| compound | space group | functional | ΔEf [eV atom⁻¹] |
|---|---|---|---|
| CuIn2SiN4 | C2221 | ML-r²SCAN | -0.3 |
| LaPdPt2Ga2 | P-3m1 | ML-r²SCAN | -1.0 |
| Ca3LaSn4Pt18Se6 | I4/mmm | ML-r²SCAN | -0.8 |
| ScPtNiZn | F-43m | ML-r²SCAN | -0.7 |
| ZrPtAuIn | F-43m | ML-r²SCAN | -0.7 |
| Tl2PbTiSe4 | C2/c | ML-r²SCAN+rVV10 | -0.8 |
| La3BiO6 | R-3 | ML-r²SCAN+rVV10 | -3.1 |
| Zr4Sb4Ir3Rh | Cm | ML-optB86b-vdW | -0.9 |
| Al2SrMn2 | Pmmn | ML-r²SCAN | -0.2 |
| Ti2B | R-3m | ML-r²SCAN | -0.5 |
| Co5Ni | P-62m | ML-r²SCAN+rVV10 | 0.0 |
| ScHfZr2As4 | P2/m | ML-r²SCAN | -1.3 |